Approximate values: calculated results with some random noise added.

With the approximate r²SCAN+rVV10 with HSE06 band edges functional, the electron barrier from the lower sheet into the upper for a vertical ZrSSe/molybdenum ditelluride heterostructure of monolayers (remark: unreliable, as it has next to no gap) works out to about -1.7 eV.
For gold (001) bonded to strontium molybdate(IV) (110) (cubic perovskite structure), the work of separation at the approximate r²SCAN+rVV10 level of theory is 1.3 J/m².
Based on approximate r²SCAN (VASP, relaxed), the shift of the electron barrier for an amorphous Ti0.50Si0.50 contact on Si (sample 10) with In at void site 1 of the film, next to 2 Ti and 8 Si atoms is estimated at about -0.06 eV.
The value we adopt for the approximate HSE06 metastable transition level above valence band (+2/+1) of hydrogen at an interstitial site adjacent to hydrogen at an interstitial site in hexagonal BN (remark: H_i–H_i(+2) is lower with its parts further apart) is about 1.96 eV.
Modelling a silicon atom occupying an antimony lattice site adjacent to a gallium-on-antimony antisite defect in zinc-blende GaSb with approximate r2SCAN, one finds that the binding energy (positive if they attract) (Ga_Sb(-2) + Si_Sb(-1) → Ga_Sb–Si_Sb(-3)) is about -0.79 eV.
When the B dopant occupying Si site 2 in plane 2 of an amorphous Ti0.50Si0.50 contact to Si (1 Ti and 4 Si nearest neighbors, sample 26) is treated with approximate r²SCAN (Ansatz, on VASP's structure), the segregation energy from the bulk is -0.8 eV.
When Pnma Sb2S3(100) on Cmce BaB2Se6(001) is treated with approximate r²SCAN+rVV10 with HSE06 band edges, the valence offset (film less substrate) is 0.18 eV.
